Machine-learning estimates, not calculations

4H-silicon carbide, diffusion of the Li_C-Vac_C complex, -3 charge state by ML-estimated DFT-r2SCAN => migration barrier 3.91 eV